Estimates, from a fitted model

For each compound: ML-estimated melting point [K]; ML-estimated heat conductivity [W/(m K)]; ML-estimated Debye characteristic temperature [kelvin]; ML-estimated Young's modulus [GPa]; ML-estimated modulus of rigidity [GPa]
Cr4InAsS9, 1348 1.57 324 85 34
Cl2H5N, 423 1.60 294 20.4 8
GeAu2, 815 19.2 161 64 22
Ca4MgAl4IrO13, 1836 2.59 451 99 37
K6MoO6, 1050 1.48 268 35.5 13
NiK(PSe3)2, 934 1.52 164 27.8 11
cubic InAu (#221), 748 62 146 52 18
NiPd3, 1603 84 311 165 59
Rb4BeCu2Cl10, 673 0.86 161 17.9 6.7
Ca3Al4O9, 2108 4.88 539 118 45
NaSnF3 (sodium trifluorostannate), 608 1.33 227 28.8 12
Ho2TlBr7, 908 0.448 125 21.9 8
Co7Sb2O12, 1782 6.1 486 174 67
Cs2LiSb, 842 0.76 123 15.6 6.1
cubic La0.4Ho0.6Mo0.99O0.006 (#225), 1496 11.7 184 78 29
orthorhombic AuSeCl (#62), 595 0.98 133 23.5 9
TaNd2, 1448 8.5 173 59 22
NaTl3, 605 40.0 101 17.7 6.8
K9La3Nd2Te2Cl20, 986 0.61 206 29.6 12
Li2GeSe3, 873 2.30 228 33.5 13
C2BrO5, 410 2.60 230 22.2 9
cubic PtBr4 (platinum(IV) bromide) (#205), 507 1.21 128 22.4 9
CBr3, 274 1.53 126 12.4 4.9
GdSn5, 872 19.5 194 59 22